Estimates for ideal, clean interfaces

TiC(100) on SrNb4O6(001) / estimated r2SCAN+rVV10 / W_sep: 2.24 J m-2
NbGe2(0001) on Sn(101) / estimated r2SCAN+rVV10 / W_sep: 1.79 J m-2
Co2MnSi(110) on TiAl3(001) / estimated r2SCAN+rVV10 / W_sep: 4.08 J m-2
Be(0001) on HfN(110) (rock salt structure) / estimated r2SCAN+rVV10 (remark: this method has passed no lab check, and failed one on pairs that react) / W_sep: 2.89 J m-2
Co2B(101) on Ti(0001) / estimated r2SCAN+rVV10 / W_sep: 5.76 J m-2
P-6m2 ZrTe(11-20) on Pnma NiGe(101) / estimated r2SCAN+rVV10 / W_sep: 2.24 J m-2
Im-3m W(110) on Fm-3m CoO(100) / estimated r2SCAN+rVV10 (remark: this method failed a lab check: work of separation) / W_sep: 1.44 J m-2
Ir3Si4(100) on Ag(111) / estimated r2SCAN+rVV10 / W_sep: 2.22 J m-2
Co(0001) on MoC(10−10) (tungsten carbide structure) / estimated r2SCAN+rVV10 (remark: this method has passed no lab check, and failed one on pairs that react) / W_sep: 4.73 J m-2
Sr(10-11) on KDyS2(10-14) / estimated r2SCAN+rVV10 (remark: this method failed a lab check: work of separation) / W_sep: 0.92 J m-2
Zr(0001) deposited on ZnTiO3(0001) / estimated r2SCAN+rVV10 (remark: this method failed a lab check: a work of adhesion's change between two substrates) / W_sep: 2.45 J m-2
P63/mmc Mg(0001) on Pm-3m TiIr3(111) / estimated r2SCAN+rVV10 / W_sep: 3.15 J m-2
LaNbO4(22-1) on K2O(111) / estimated r2SCAN+rVV10 / W_sep: 0.31 J m-2
TiTe2(0001) on cubic ZnS(100) / estimated r2SCAN+rVV10 (remark: this method failed a lab check: work of separation) / W_sep: 0.27 J m-2
Cu3Au(111) deposited on InTaO4(010) / estimated r2SCAN+rVV10 (remark: this method failed a lab check: a work of adhesion's change between two substrates) / W_sep: 1.37 J m-2
P6/mmm MgB2(10-11) on Fd-3m LaRu2(110) / estimated r2SCAN+rVV10 / W_sep: 3.45 J m-2
YZn(111) on MnBi(10-10) / estimated r2SCAN+rVV10 / W_sep: 2.08 J m-2
AlSb(110) on GdAlO3(001) / estimated r2SCAN+rVV10 / W_sep: 1.13 J m-2
NiGe(101) on Tc(10-10) / estimated r2SCAN+rVV10 / W_sep: 3.94 J m-2
TaP(101) on Er(0001) / estimated r2SCAN+rVV10 / W_sep: 3.96 J m-2
rhombohedral CuAlO2(01-12) on BeAl2O4(100) / estimated r2SCAN+rVV10 / W_sep: 1.24 J m-2
P63/mmc Ru(10-11) on Pm-3m ScAl3(100) / estimated r2SCAN+rVV10 / W_sep: 4.47 J m-2
Zr3AlN(010) on WTe2(001) / estimated r2SCAN+rVV10 / W_sep: 2 J m-2
LaPt2(100) on Zr5Ge3(10-10) / estimated r2SCAN+rVV10 / W_sep: 3.17 J m-2